- Y5Si3/c-BN(110) Schottky junction: ML-r2SCAN interface energy 2.66 J/m²